orthorhombic Rb₂PaTaO₆ (Imma), Va(Ta)
functional: ML-DFT-HSE06
remark: further charges may be stable
(+1/0) level relative to the valence band maximum: 0.98 eV

Hf2N2S (P63/mmc), S vacancy
functional: ML-DD-RSH-CAM
remark: further charges may be stable
(+1/0) level relative to the valence band maximum: 1.64 eV

cubic perovskite strontium metasilicate, La at the Sr position (LaSr)
functional: ML-DFT-HSE06
remark: further charges may be stable
(+1/0) level relative to the valence band maximum: 4.84 eV

HPO$_3$ (P2$_1$/c, monoclinic), H interstitial (H$_{i}$)
functional: ML-DD-RSH-CAM
remark: further charges may be stable
(+1/0) level relative to the valence band maximum: 7.29 eV

tetragonal inverse spinel magnesium orthostannate, vacant Sn site (VSn)
functional: ML-r²SCAN with HSE06 band edges
remark: further charges may be stable
(+1/0) level relative to the valence band maximum: 1.55 eV

InGe2P3 (P21/c), Mn on In's site
functional: ML-r²SCAN+rVV10 with HSE06 band edges
remark: further charges may be stable
(+1/0) level relative to the valence band maximum: 0.02 eV

MgWO4 (I41/a), O vacancy
functional: ML-DD-RSH-CAM
remark: further charges may be stable
(+1/0) level relative to the valence band maximum: 4.81 eV

AgGaTe2 (I-42d), interstitial Ga
functional: ML-DFT-HSE06
remark: further charges may be stable
(+1/0) level relative to the valence band maximum: 1.27 eV

Sr$_2$Zn$_2$As$_3$ (C2/m, monoclinic), S at the As position (SAs)
functional: ML-DD-RSH-CAM
remark: further charges may be stable
(+1/0) level relative to the valence band maximum: 0.63 eV

MgCd3Se4 (P-43m), Al on Mg's site
functional: ML-DFT-HSE06
remark: further charges may be stable
(+1/0) level relative to the valence band maximum: 2.04 eV

GaNbO$_4$ (gallium niobate) (C2/m, monoclinic), Fe at the Nb position (FeNb)
functional: ML-DFT-HSE06
remark: further charges may be stable
(+1/0) level relative to the valence band maximum: 0.93 eV

MgCdSi2P4 (I-4), In on Cd's site
functional: ML-DD-RSH-CAM
remark: further charges may be stable
(+1/0) level relative to the valence band maximum: 2.23 eV

C12H14N8S2 (C2/c), S vacancy
functional: ML-DFT-HSE06
remark: further charges may be stable
(+1/0) level relative to the valence band maximum: 0.29 eV

SrZnGa2S5 (Pm), Sr vacancy
functional: ML-DFT-HSE06
remark: further charges may be stable
(+1/0) level relative to the valence band maximum: 0.43 eV

Na4Li8AsP3 (P4/mnc), interstitial Li
functional: ML-r²SCAN with HSE06 band edges
remark: further charges may be stable
(+1/0) level relative to the valence band maximum: 1.79 eV

WSeS (P-3m1), interstitial H
functional: ML-DFT-HSE06
remark: further charges may be stable
(+1/0) level relative to the valence band maximum: 1.09 eV

AgBS$_2$ (I-42d, tetragonal), S interstitial (S$_{i}$)
functional: ML-DFT-HSE06
remark: further charges may be stable
(+1/0) level relative to the valence band maximum: 0.36 eV

BaWO$_4$ (barium tungstate) (P2$_1$/m, monoclinic), Cl at the O position (ClO)
functional: ML-r²SCAN with HSE06 band edges
remark: further charges may be stable
(+1/0) level relative to the valence band maximum: 3.59 eV

Al$_2$Sn(BO$_3$)$_2$F$_2$ (I4$_1$/amd, tetragonal), Si at the B position (SiB)
functional: ML-DFT-HSE06
remark: further charges may be stable
(+1/0) level relative to the valence band maximum: 2.46 eV

SmSn2O3Cl (P4/nmm), interstitial O
functional: ML-r²SCAN with HSE06 band edges
remark: further charges may be stable; 4f levels left out
(+1/0) level relative to the valence band maximum: 0.14 eV

Ca$_2$V$_2$O$_7$ (calcium pyrovanadate) (C2/m, monoclinic), Ba at the Ca position (Ba$_{Ca}$)
functional: ML-r²SCAN with HSE06 band edges
remark: further charges may be stable
(+1/0) level relative to the valence band maximum: 1.15 eV

Ba$_2$HfO$_4$ (I4/mmm, tetragonal), N at the O position (NO)
functional: ML-DFT-HSE06
remark: further charges may be stable
(+1/0) level relative to the valence band maximum: 1.36 eV

Tb$_{3}$CuSnS$_{7}$ (P6$_{3}$, No. 173), neodymium-for-tin substitution
functional: ML-r²SCAN with HSE06 band edges
remark: further charges may be stable; 4f levels left out
(+1/0) level relative to the valence band maximum: 0.34 eV

BaMn(AsO$_4$)$_2$ (P-1, triclinic), La at the Ba position (LaBa)
functional: ML-r²SCAN with HSE06 band edges
remark: further charges may be stable
(+1/0) level relative to the valence band maximum: 2.34 eV